Machine-learning estimates, not calculations

## hafnon, HfSiO4, B_Si substitutional defect next to a single Cl atom replacing O
ML-predicted HSE06 results
complex binding energy with E_F at the conduction band's bottom: 0.28 eV